Surrogate-model predictions for real and hypothetical materials.

Calculations on Cmcm V2B3(010) deposited on Cmcm InBr(010) with ML-r²SCAN+rVV10 with HSE06 band edges (remark: this method failed a lab check) yield an electron barrier of 0.26 eV.